Estimates for ideal, clean interfaces

cubic La(111)/CdTe(110) / estimated r²SCAN+rVV10 (remark: this method failed a lab check: work of separation) / work of separation W$_{sep}$ 1.68 J m-2
Nb(110) on MoO2(−101) (tugarinovite structure) / estimated r²SCAN+rVV10 (remark: this method has passed no lab check, and failed one on pairs that react) / work of separation W$_{sep}$ 3.35 J m-2
LaOF(100)/PbS(110) / estimated r²SCAN+rVV10 / work of separation W$_{sep}$ 0.87 J m-2
P4/mbm Ta3B2(110) on P21/c LaTaO4(001) / estimated r²SCAN+rVV10 (remark: this method failed a lab check: work of separation) / work of separation W$_{sep}$ 1.99 J m-2